Hf8Tl2Al2S5 (space group P-3m1) by ML-r2SCAN -> bulk elastic modulus 104 GPa
SrIn2O4 (space group P2_1/c) by ML-r2SCAN -> electron effective mass m* 0.27 m_0
crystalline Hf3VC4/ZrO2 by ML-r2SCAN (remark: a learned potential made the glass; this method failed a lab check) -> eWF 4.2 eV
SrY2S4 (space group Pnma), La_{Sr} by ML-r2SCAN with HSE06 band edges (remark: further charges may be stable) -> (+1/0) CTL above the VBM 2.7 eV
lanthanum in ruthenium at 650 K by ML-r2SCAN -> intergranular segregation free energy -1.6 eV
R-3m MgCN2 (01-12)/Fd-3m Si (100) interface, lattice match 4 by ML-r2SCAN+rVV10 with HSE06 band edges -> valence band offset of MgCN2 with respect to Si -2.8 eV
Ag2CdGeTe3Se (space group Cm), Ni_{Ge}, in the growth that favours it most by ML-r2SCAN+rVV10 with HSE06 band edges (remark: further charges may be stable) -> formation energy for E_F in the middle of the band gap 1.5 eV
MnFe5Ni2 (space group P-4m2) by ML-r2SCAN -> bulk elastic modulus 164 GPa